Estimated by a model fitted to DFT

Within ML-r2SCAN+rVV10, ZrTe2(0001) deposited on RbHoO2(10-11) (remark: this method failed a lab check: work of separation) is found to have an interface separation energy of 0.33 J m⁻².
Within ML-r2SCAN+rVV10, MnPt(001) deposited on LiGa(100) is found to have an interface separation energy of 2.85 J m⁻².
Within ML-r2SCAN+rVV10, TlCl(110) deposited on YScO3(100) is found to have an interface separation energy of 0.93 J m⁻².
Within ML-r2SCAN+rVV10, PdCu3(100) deposited on HfN(100) is found to have an interface separation energy of 2.88 J m⁻².
Within ML-r2SCAN+rVV10, SrMg(100) deposited on WN(10-10) is found to have an interface separation energy of 2.18 J m⁻².
Nb3B4(101) deposited on HgIn(01-12) was studied in ML-r2SCAN+rVV10, where its interface separation energy equals 2.38 J m⁻².
Within ML-r2SCAN+rVV10, Fm-3m HfC(100) on I-42m Cu2ZnGeS4(001) (remark: this method failed a lab check: work of separation) is found to have an interface separation energy of 1.2 J m⁻².
IrSi(010) deposited on Nb6C5(11-1) was studied in ML-r2SCAN+rVV10, where its interface separation energy equals 3.46 J m⁻².
ErAs(100) deposited on PdSe2(001) was studied in ML-r2SCAN+rVV10 (remark: this method failed a lab check: work of separation), where its interface separation energy equals 0.87 J m⁻².
P63/mmc Dy(10-10) on Cmcm ZrSi2(021) was studied in ML-r2SCAN+rVV10, where its interface separation energy equals 2.94 J m⁻².
Nb5Te4(110) deposited on AlNbO4(20-1) was studied in ML-r2SCAN+rVV10 (remark: this method failed a lab check: work of separation), where its interface separation energy equals 1.02 J m⁻².
Within ML-r2SCAN+rVV10, Rh(111) deposited on N-terminated antiperovskite-type Ti3AlN(001) (remark: this method has passed no lab check, and failed one on pairs that react) is found to have a work of interfacial separation per unit area of 4.5 J m⁻².
TaMoN(001) deposited on LaPd3(111) was studied in ML-r2SCAN+rVV10, where its interface separation energy equals 1.86 J m⁻².
P4/mbm Nb3B2(111) on I4/mcm Ni2B(110) was studied in ML-r2SCAN+rVV10, where its interface separation energy equals 4.85 J m⁻².
Within ML-r2SCAN+rVV10, Y3Ge5(011) deposited on Ba2HfS4(001) (remark: this method failed a lab check: work of separation) is found to have an interface separation energy of 0.94 J m⁻².
Within ML-r2SCAN+rVV10, MoP(10-11) deposited on NiAs(10-10) is found to have an interface separation energy of 2.24 J m⁻².